Output of a DFT surrogate for real and hypothetical materials.

orthorhombic TbIrSc₃ [Pnma, #62], (001) face / ML-r2SCAN meta-GGA / work function 2.9 eV
monoclinic MgV₂O₆ [C2/m, #12], Nb_V / an ML model of the study of a defect (r2SCAN, against HSE06's band edges) (remark: further charges may be stable) / defect's formation energy in mid-gap, under the growth that favours it 1.3 eV
triclinic K₃Rb₂Zn₅H₁₀I₃Br₂ [P1̄, #2] / ML-r2SCAN+rVV10 / hole mass 3.0 m_e
rhombohedral As₃Se₄ [R3̄m, #166] / ML-r2SCAN meta-GGA / bulk modulus 34 GPa
hexagonal Sc₂Rh₃Hg₂ [P6₃22, #182] / ML-r2SCAN meta-GGA / plasma frequency 3.2 eV
TiP bilayer / ML-r2SCAN+rVV10 (remark: this method failed a lab check) / work of separation 0.42 J/m²
orthorhombic BaZn₂Si₂O₇ [Cmcm, #63], K_Ba / ML-r2SCAN with HSE06 band edges (remark: further charges may be stable) / transition level above valence band (0/-1) 1.3 eV
TiO₂ (101) (I4₁/amd)/Ba₂ZrO₄ (001) (I4/mmm), fit 2 / ML-r2SCAN+rVV10 with HSE06 band edges / valence offset (film less substrate) -1.8 eV
wurtzite-type BeO (112̄0)/Cd (0001) interface / ML-r2SCAN+rVV10 with HSE06 band edges / electron barrier 4.5 eV
InAsP (P content 25%)/InGaP (In content 93.75%) heterostructure, (001) orientation, at the in-plane lattice constant of InAs / ML-HSE06 + spin-orbit coupling (remark: this method failed a lab check) / hole barrier from the first layer into the second 0.1 eV
amorphous In₀.₆₅Si₀.₂₈Sn₀.₀₇Ox / ML-r2SCAN with HSE06's shift (remark: a learned potential made the glass; this method failed a lab check) / estimated Tauc gap 2.9 eV
rhombohedral PrMgSi [R3m, #160] / ML-r2SCAN meta-GGA / plasma frequency 2.6 eV
monoclinic Pb₂NbO₂(TeO₃)₂Cl [P2₁, #4], V_Cl, growth conditions giving the lowest defect formation energy / ML-r2SCAN with HSE06 band edges (remark: further charges may be stable) / formation energy with Fermi level in mid gap 0.1 eV
a-Al₂O₃ with an Os₃Ca metal gate / ML-r2SCAN meta-GGA (remark: a learned potential made the glass; this method failed a lab check) / effective work function 3.4 eV
SiO₂/HfO₂ (amorphous, oxide dipole layer with V/Sn = 75/25) / ML-r2SCAN meta-GGA (remark: a learned potential made the glass; this method failed a lab check; the HfO2 is largely crystalline) / threshold shift -0.18 V
cubic La₂Ti₃S₉ [I23, #197] / ML-r2SCAN meta-GGA / formation energy -1.8 eV/atom